Estimates from a network trained on simulations (not simulated directly)

With ML-HSE06 with spin–orbit coupling, we obtain for the Al$_{0.4375}$Ga$_{0.5625}$As$_{0.9375}$Sb$_{0.0625}$–AlP heterointerface grown on GaP(110) (remark: this method failed a lab check) a VBO (Al$_{0.4375}$Ga$_{0.5625}$As$_{0.9375}$Sb$_{0.0625}$ − AlP) of 1.3 eV.
Calculations on Co$_{74}$Zr$_{17}$Al$_9$ glass with ML-r2SCAN (remark: a learned potential made the glass; the modulus is about 15% above a fully relaxed glass's) yield an elastic modulus of 136 GPa.